# Machine-learning estimates for possibly hypothetical materials (not simulated directly)

| Formula | Space group | Method | Specific surface energy [J m⁻²] |
|---|---|---|---|
| orthorhombic CuSiAsS(011) slab | I212121, no. 24 | ML-r2SCAN meta-GGA | 0.6 |